Estimates for ideal, clean interfaces

| compound | functional | remark | work of separation W_sep [J m⁻²] |
|---|---|---|---|
| RbLuO2(10-14) grown on RbHoSe2(10-14) | surrogate r²SCAN+rVV10 | - | 0.7 |
| GaSe(0001) (P63/mmc) grown on TeO3(0001) | surrogate r²SCAN+rVV10 | - | 0.6 |
| tetragonal ZrO2(001) grown on BiOF(001) | surrogate r²SCAN+rVV10 | - | 1.3 |
| tetragonal HfO2(100) grown on Sr2GeSe4(100) | surrogate r²SCAN+rVV10 | - | 0.9 |
| C2/c ZnSiO3(100) on P63mc BeO(10-10) | surrogate r²SCAN+rVV10 | - | 1.2 |
| BaBr2(001) grown on SiC2N4(111) | surrogate r²SCAN+rVV10 | - | 0.7 |
| Fddd TiSi2(010) on P42/mnm MgF2(101) | surrogate r²SCAN+rVV10 | this method failed a lab check: work of separation | 0.5 |
| C2/m TaTe2(20-1) on P42/mnm SnO2(100) | surrogate r²SCAN+rVV10 | this method failed a lab check: work of separation | 0.4 |